Crystal, Symmetry, Theory, Plasma frequency [eV]
tetragonal PdBe12, I4/mmm, ML-r²SCAN, 4.4
tetragonal Ti2SiN4, I4/mmm, ML-r²SCAN, 2.3